crystal & functional & remark & electron Schottky barrier [eV] \\
\hline
fcc Pd (100)/monoclinic Li$_{3}$TaO$_{4}$ (010) & ML-r2SCAN+rVV10 with HSE06 band edges & this method failed a lab check & 2.60 \\
tetragonal TiAl (101)/trigonal SrMg$_{2}$Bi$_{2}$ (10-11) & ML-r2SCAN+rVV10 with HSE06 band edges & this method failed a lab check & 0.41 \\
cubic CoSi$_{2}$ (110)/tetragonal SrHBr (001) & ML-r2SCAN+rVV10 with HSE06 band edges & this method failed a lab check & 2.52 \\
orthorhombic PtSi (100)/cubic AlP (110) & ML-r2SCAN+rVV10 with HSE06 band edges & this method failed a lab check & 0.89 \\
fcc Pt (111)/orthorhombic Ag$_{5}$SbS$_{4}$ (110) & ML-r2SCAN+rVV10 with HSE06 band edges & this method failed a lab check & 0.66 \\
monoclinic Pt$_{3}$Si (110)/cubic CaS (100) & ML-r2SCAN+rVV10 with HSE06 band edges & this method failed a lab check & 1.34 \\
hexagonal Ti$_{5}$Si$_{3}$ (0001)/monoclinic In$_{6}$S$_{7}$ (001) & ML-r2SCAN+rVV10 with HSE06 band edges & this method failed a lab check & 0.02 \\
Im-3m Nb(100) on F-43m GaP(110) & ML-r2SCAN+rVV10 with HSE06 band edges & this method failed a lab check & 1.31 \\